Q: What does ML-r2SCAN+rVV10 give for the interface between Ba(110) and Ta-terminated TaN(0001) (tungsten carbide type) (remark: this method failed a lab check)?
A: The work of interfacial separation per unit area is 2.11 J/m^2.

Q: What does ML-r2SCAN+rVV10 give for a (1 0 1) slab of CdIn4Sb4Se (I-4, #82)?
A: The E_surf is 0.56 J/m^2.

Q: What does ML-r2SCAN meta-GGA give for InPO4 (Pmn21)?
A: The formation energy from the elements is -2.22 eV per atom.

Task: estimate the ML-r2SCAN+rVV10 result for the (001) surface of Sc2AgSe (Cmcm).
Answer: work function 3.45 eV

Q: What does ML-HSE06 + SOC give for AlAs0.1875P0.8125/In0.3125Ga0.6875P on In0.3125Ga0.6875P(001) (remark: this method failed a lab check)?
A: The CBO (In0.3125Ga0.6875P relative to AlAs0.1875P0.8125) is 0.55 eV.

Task: estimate the ML-r2SCAN+U and HSE06 result for NiGaAlO6 (P4_2nm, #102).
Answer: static dielectric constant 15.3

Task: estimate the ML-r2SCAN meta-GGA result for the Pt(K) alloy at 400 K.
Answer: intergranular segregation free energy -1.37 eV

Task: estimate the ML-r2SCAN+rVV10 result for CaMg4S5 (C2/m, #12) (T/K = 300).
Answer: isotopically pure κph 6.7 W/(m·K)

Task: estimate the ML-r2SCAN meta-GGA result for amorphous Hf53Te27Bi11Ba9 oxide (remark: a learned potential made the glass).
Answer: static dielectric constant 17.3

Q: What does ML-r2SCAN+rVV10 give for a-AlBOxNy (Al:B = 83:17, O:N = 76:24) (remark: a learned potential made the glass)?
A: The density (d) is 2.96 g cm⁻³.

Q: What does ML-r2SCAN+rVV10 with HSE06 band edges give for 1L InSe/PtTe (remark: this method failed a lab check)?
A: The ΦBn is 0.69 eV.

Q: What does ML-r2SCAN meta-GGA give for Zr3Pt7Ge2 (R-3m)?
A: The predicted energy gap is 0.00 eV.

Task: estimate the ML-r2SCAN meta-GGA result for a-Ge0.28As0.18Te0.3Se0.24 (remark: a learned potential made the glass).
Answer: static dielectric constant 16.9

Task: estimate the ML-r2SCAN+rVV10 result for the (210) surface of Sr2Hg4Cr3O10 (P-42m).
Answer: work function 4.17 eV

Q: What does ML-r2SCAN+rVV10 on a learned potential's paths give for Zn vacancy diffusion in ZnCdTe2 (Pmc2_1, #26) (ion charge: 2, path: the easiest)?
A: The diffusion barrier is 1.17 eV.

Task: estimate the ML-r2SCAN+rVV10 result for Tb(NO3)3 (P2_1/c, #14).
Answer: mh* 13.3 m₀

Task: estimate the ML-r2SCAN+rVV10 result for MoSe2(0001) (P6_3/mmc) with an YCuS2(100) (Pnma) overlayer (remark: this method failed a lab check).
Answer: interface separation energy 0.28 J/m^2

Q: What does ML-r2SCAN+rVV10 give for Fe(110) on MoC(10−10) (tungsten carbide structure) (remark: this method failed a lab check)?
A: The work of interfacial separation per unit area is 5.27 J/m^2.

Q: What does ML-r2SCAN+rVV10 with HSE06 band edges give for the interface between V(110) and litharge-type SnO(001)?
A: The ΦBn is -0.15 eV.

Task: estimate the ML-r2SCAN meta-GGA result for K3ScF6 (Fm-3m).
Answer: mh* 13.3 m₀

Q: What does ML-r2SCAN meta-GGA give for a neutral vacancy on the Sn sublattice (VSn) in Ag6SnWS8 (F-43m, #216) (Sn-rich growth conditions)?
A: The formation energy E_f is 3.73 eV.

Task: estimate the ML-r2SCAN+rVV10 result for ZrO2(100) (Pca2_1) with a MgO(100) (Fm-3m) overlayer (remark: this method failed a lab check).
Answer: interface separation energy 1.61 J/m^2

Task: estimate the ML-r2SCAN+rVV10 result for the interface between Pd(111) and BN(0001) (layered boron nitride type) (remark: this method failed a lab check).
Answer: work of interfacial separation per unit area 0.62 J/m^2

Task: estimate the ML-r2SCAN+rVV10 result for BaSb2Te4 (Pnma, #62).
Answer: formation energy from the elements -0.67 eV per atom